To the reader: each result here is what a machine-learned model estimates the named functional would give, not a calculation or measurement. Some random noise has been added.

This section concerns germanium containing substitutional C and a substitutional Mo atom as nearest neighbours, whose pair stabilization energy (energy saved by combining two neutral defects into a neutral complex) in ML-estimated HSE06 is 1.2 eV.
The ML-estimated r2SCAN value of the dopant segregation energy for substitutional C at the boundary between Ge(111) and a film of YC2 (remark: an idealized interface) is -0.87 eV.
For the vanadium interstitial sitting between the Er3Si5 film and the Ge(110) surface (remark: an idealized interface), the ML-estimated r2SCAN best-site segregation energy (interface minus semiconductor interior) is about -2.75 eV.
Applied to the W(110)/X1 oxyorthosilicate-type La2SiO5(-101) boundary decorated with 1/4 ML of Ti (remark: this method failed a lab check: a work of adhesion's change between two substrates), ML-estimated r2SCAN+rVV10 gives the relaxed separation energy per unit area as 1.80 J/m2.
Result for the Fe(110)/CaO(001) (rock salt structure) stack with C at 3/4 monolayer coverage between the layers (remark: this method failed a lab check: a work of adhesion's change between two substrates), ML-estimated r2SCAN+rVV10 level, relaxed interfacial work of separation: about 0.5 J/m².
The pairing energy (isolated neutral defects minus neutral pair, positive if bound) for C on the Si sublattice and one Ru atom in an interstitial position side by side in Si, according to ML-estimated HSE06, is about 0.4 eV.
The ML-estimated HSE06 number for the binding energy (energy released when two neutral defects form a neutral pair) of one Te atom in place of a host O atom adjacent to the Li_i defect in ZrO2 is -0.5 eV.
Evaluating the binding energy (cost of moving the two defects far apart, all species neutral) for In on the Sr sublattice paired with the S_i defect at nearest-neighbour distance in tetragonal SrTiO3 with ML-estimated HSE06 gives 3.7 eV.
ML-estimated HSE06 | the S-on-O substitution paired with the S_O substitutional defect at nearest-neighbour distance in BeO | binding energy (neutral pair relative to its separate neutral parts, positive if bound) | about -0.19 eV
The segregation energy (negative when the best interface site is more stable than a site inside the semiconductor) obtained with ML-estimated r2SCAN for a single Pd interstitial at the interface of Si(110) with an overlayer of Mg (hcp) (remark: an idealized interface) is -2.28 eV.
Based on ML-estimated HSE06, the defect-pair binding energy (all species neutral, positive for attraction) for the Na_Si substitutional defect adjacent to interstitial Fe in silicon is estimated at about 2.6 eV.
